Estimated by a model fitted to DFT

formula & space group & case & method & result \\
\hline
wurtzite GaN & P63mc & As at a site normally held by N next to Y occupying one Ga site & ML-estimated HSE06 & reaction energy gain for As_N(+1) + Y_Ga(0) + 3 h⁺ → As_N–Y_Ga(+4) 0.01 eV \\
silicon & - & complex of an extra, interstitial hydrogen atom and a Li_i interstitial & ML-estimated HSE06 & fixed-charge binding energy (q = +2) -0.31 eV \\
m-HfO2 & - & F-on-O substitution directly beside the Cu interstitial & ML-HSE06 & fixed-charge binding energy (q = 0) 0.63 eV \\
α-Al2O3 & - & Fe on Al's site next to interstitial Ni & surrogate HSE06 & binding energy associated with Fe_Al(0) + Ni_i(+1) → Fe_Al–Ni_i(+1) 0.65 eV \\